Predictions of a model fitted to DFT (not calculations)

ML-r2SCAN+U run on Na3Ni(GeO3)(PO4) [P21/m, No. 11] finished: specific isochoric heat capacity cv at T = 298 K = 0.698 J/(g K)
ML-r²SCAN run on Nb3AlCrIr2Au3 [Cc, No. 9] finished: magnetization M = 0.000 μB/atom
ML-r²SCAN run on ScAlTeO6 [Cmc21, No. 36] finished: hole-polaron mass m_pol = 5.8 m_0
ML-r²SCAN run on Ti3CoZn3 [Cmcm, No. 63] finished: ρ × λ (worst axis) = 42.6 ×10⁻¹⁶ Ω m²